ML-r²SCAN+rVV10 predicts that bilayer PtSe3 (remark: this method failed a lab check) has an ideal work of separation of 0.353 J/m^2.
ML-r²SCAN+rVV10 predicts that double-layer V$_{6}$CuTe$_{6}$ (remark: this method failed a lab check) has an ideal work of separation of 0.359 J/m^2.
ML-r²SCAN+rVV10 gives double-layer AuI (remark: this method failed a lab check) an ideal work of separation of 0.262 J/m^2.
ML-r²SCAN+rVV10 predicts that double-layer MgGa$_{2}$S$_{4}$ (remark: this method failed a lab check) has an ideal work of separation of 0.253 J/m^2.
ML-r²SCAN+rVV10 gives double-layer Zr$_{5}$P$_{2}$Te$_{4}$ (remark: this method failed a lab check) an ideal work of separation of 0.381 J/m^2.
ML-r²SCAN+rVV10 gives double-layer CrAg$_{2}$Se$_{4}$ (remark: this method failed a lab check) an ideal work of separation of 0.347 J/m^2.
ML-r²SCAN+rVV10 gives double-layer NbFeS$_{4}$ (remark: this method failed a lab check) an ideal work of separation of 0.353 J/m^2.
ML-r²SCAN+rVV10 gives double-layer VGeBr$_{2}$ (remark: this method failed a lab check) an ideal work of separation of 0.230 J/m^2.
ML-r²SCAN+rVV10 predicts that double-layer ThTe$_{2}$ (remark: this method failed a lab check) has an ideal work of separation of 0.255 J/m^2.
ML-r²SCAN+rVV10 gives double-layer Pt$_{5}$AlI$_{2}$ (remark: this method failed a lab check) an ideal work of separation of 0.397 J/m^2.
ML-r²SCAN+rVV10 gives bilayer CrHCl (remark: this method failed a lab check) an ideal work of separation of 0.255 J/m^2.
ML-r²SCAN+rVV10 gives double-layer CaHI (remark: this method failed a lab check) an ideal work of separation of 0.229 J/m^2.